Surrogate-model predictions for materials that may not exist

Formula; Space group; System; Theory; Result
Ta8Pt2C7; #164; -; ML-r2SCAN meta-GGA; bulk modulus 291 GPa
NaAlTe2 (112) surface; #140; from the bulk band edges; ML-r2SCAN+rVV10; ionization energy 5.31 eV